ML-r²SCAN gives YIn8B4Pd10Rh2 (R3m) a transverse sound velocity of 2.2 km/s. ML-r²SCAN gives Ca₂MnBS₅ (Cmc2₁) a transverse sound velocity of 2.8 km/s. ML-r²SCAN predicts that Mn8Fe15B6 (Fm-3m) has a transverse sound velocity of 3.5 km/s. ML-r2SCAN+rVV10 gives OsPtBi (P63/mmc) a transverse sound velocity of 1.3 km/s. ML-r2SCAN+rVV10 gives IrBr₄F₆ (P2₁/c) a transverse sound velocity of 1.16 km/s. ML-r²SCAN gives Ti₃Co₅ (P4/mmm) a transverse sound velocity of 3.4 km/s. ML-r²SCAN predicts that Ba₂Ca₃Pd₂ (C2/m) has a transverse sound velocity of 1.6 km/s. ML-r²SCAN gives YRhAl4 (Cmcm) a transverse sound velocity of 3.5 km/s. ML-r²SCAN gives CaZnAg₄ (Cmmm) a transverse sound velocity of 1.8 km/s. ML-r²SCAN predicts that Hf₂Ge (I4/mmm) has a transverse sound velocity of 2.3 km/s. ML-r²SCAN predicts that Er₂HfO₅ (P2₁/c) has a transverse sound velocity of 2.7 km/s. ML-r²SCAN predicts that La₃Mg₁₀Be₅In₁₂Ge₆ (Pm) has a transverse sound velocity of 2.5 km/s.